{"compound": "Ni4B3 on In2AsP(001)", "method": "ML-r2SCAN with HSE06 band edges", "remark": "this method failed a lab check", "n-type Schottky barrier height [eV]": 0.00}